Values estimated by a neural network for materials that may not exist

formula  space group  system  method  result
Hf3Ta6V2Co4O3  P-3m1  -  ML-r²SCAN  Young's modulus 262 GPa
RbTl4I5  Immm  -  ML-r²SCAN shifted to the HSE06 gap + spin-orbit coupling  refractive index at long wavelengths 2.3
VCo12TcNi2  P4/mmm  -  ML-r²SCAN  interband ε2 (0.5 eV) 104
Y4In4Ga5Ge6Pd6  C2  -  ML-r²SCAN  resistivity times mean free path 28 ×10⁻¹⁶ Ω m²
(111)-oriented NaIr surface  Fd-3m  -  ML-r²SCAN  tensile surface stress averaged over directions 1.5 N/m
LaCo4Ge6  I-42m  -  ML-r²SCAN  interband ε2 (3 eV) 19
NdGa2Si2  I4/mmm  -  ML-r²SCAN  interband ε2 (1.25 eV) 37
Gd2RhHf2  P4/mbm  -  ML-r²SCAN  wavelength (dip in reflectance) 491 nm
V3MnC  P4/nmm  -  ML-r²SCAN  size of the spin polarisation at Fermi level 0 %
MgSnAsP  Cc  -  ML-r²SCAN  size of hydrostatic d 0.3 pC/N
IrAg2Sn5  Immm  -  ML-r²SCAN  absorption of a small sphere in water (400 to 700 nm) 12 μm²/μm³
Ni7Co2  P-3m1  -  ML-r²SCAN  size of the spin polarisation at Fermi level 75 %
AlGa5Ni3Pd3  Cmmm  -  ML-r²SCAN  reflectance (550 nm) 49 %
CsYZnS3  Cmcm  neutral V_Y, yttrium-rich environment  ML-r²SCAN+rVV10  unrelaxed formation energy 10 eV
LaCo(InO3)2  R-3  -  ML-r²SCAN  vibrational free energy (50 K) 62 meV/atom
Tl2WO6  Pca21  -  ML-r²SCAN  vibrational free energy (100 K) 57 meV/atom